Machine-learning estimates, not calculations

TbHg(100)/V₂GaC(101̄0) junction by estimated r2SCAN+rVV10 → work of separation 2.6 J/m²
P213 PdGa(110) on P2/c MgWO4(010) by estimated r2SCAN+rVV10 (remark: this method failed a lab check: work of separation) → work of separation 0.6 J/m²
C2/m Ni3Sn4(100) on P-421c Pd4Se(001) by estimated r2SCAN+rVV10 → work of separation 3.5 J/m²
PdTe₂(0001)/Ti₃Se₄(101̄0) junction by estimated r2SCAN+rVV10 → work of separation 1.2 J/m²
Ba₃As₂O₈(011̄2)/ilmenite-type CaSnO₃(101̄4) junction by estimated r2SCAN+rVV10 → work of separation 1.1 J/m²
TaP(103)/cubic C(100) junction by estimated r2SCAN+rVV10 (remark: this method failed a lab check: work of separation) → work of separation 2.7 J/m²
BaO(100)/CdTe(110) junction by estimated r2SCAN+rVV10 → work of separation 0.5 J/m²
Ce(111) in contact with antifluorite-structured Na₂O(110) by estimated r2SCAN+rVV10 (remark: this method failed a lab check: a work of adhesion's change between two substrates) → work of separation 1.6 J/m²